1. AgBa₈P₅ (P1, no. 1): ML-r2SCAN hole mass 2.1 m_e
2. N₄NiWZr (P4₁22, no. 91): ML-r2SCAN hole mass 1.6 m_e